Estimates, from a fitted model

For each compound: ML-estimated band gap [electron volts]; ML-estimated formation enthalpy [eV/atom]; ML-estimated average atomic volume [Å³]; ML-estimated Young's modulus [GPa]; ML-estimated Debye temperature θ_D [kelvins]
Na2Nd3SbO8 is 4.2, -2.9, 14.1, 132, 407
Al0.995Si0.005S is 2.6, -1.2, 20, 59, 337
Hf2Nd2S7 is 1.5, -2.1, 22, 102, 288
Na0.85AlAg0.15Se2 is 3.0, -1.2, 25, 33.1, 208
GaAs0.94P0.06 is 1.5, -0.42, 23, 113, 349
BiNO2Pb is 1.2, -0.72, 15.7, 113, 231
AlLiO4Zn2 is 4.8, -2.4, 11.1, 129, 512
Nd3W(IO2)3 is 2.7, -2.8, 19.9, 78, 239
EuGeS4Tl2 is 1.9, -1.0, 26, 34.9, 171
K0.7Rb0.3CeSeS is 2.4, -2.1, 30, 52, 220
Al0.45Ga0.55AgTe2 is 1.7, -0.37, 30, 47.4, 183
Sn1.01In0.0094Ga0.0006Al0.01Te is 0.25, -0.30, 32, 56, 195
Ba0.88Sn0.12S is 2.9, -2.2, 31, 63, 233
Na0.25K0.75YbS2 is 2.6, -2.0, 24, 67, 262
Cs4Ag9(InS3)4 is 2.2, -0.65, 26, 33.5, 170
Y1.9Pr0.1Si2Se7 is 2.0, -1.3, 26, 51, 227